Surrogate-model predictions

ML-estimated r2SCAN+rVV10 predicts that rhombohedral Ni3Se2(10-11)/orthorhombic Sr2Nb2O7(010) (remark: this method failed a lab check: work of separation) has a work of separation (WoS) of 0.44 J m⁻².
ML-estimated r2SCAN+rVV10 gives NaCl-type LiI(110)/vacancy-ordered double perovskite Cs2ZrCl6(110) a work of separation (WoS) of 0.21 J m⁻².
ML-estimated r2SCAN+rVV10 gives Pm-3m YPd3(110) on P4/mcc NbTe4(100) a work of separation (WoS) of 1.77 J m⁻².
ML-estimated r2SCAN+rVV10 gives rhombohedral KTbS2(0001)/orthorhombic Ag2O3(110) a work of separation (WoS) of 0.95 J m⁻².
ML-estimated r2SCAN+rVV10 predicts that cubic Cu3Au(100)/kesterite-type Cu2ZnGeTe4(001) (remark: this method failed a lab check: work of separation) has a work of separation (WoS) of 1.9 J m⁻².
ML-estimated r2SCAN+rVV10 gives monoclinic ScNbO4(010)/scheelite-type CaWO4(101) a work of separation (WoS) of 0.87 J m⁻².
ML-estimated r2SCAN+rVV10 gives I-42d ZnGeP2(110) on Fd-3m Ca2Nb2O7(110) a work of separation (WoS) of 0.75 J m⁻².
ML-estimated r2SCAN+rVV10 gives orthorhombic PtO2(010)/tetragonal SnO2(110) a work of separation (WoS) of 2 J m⁻².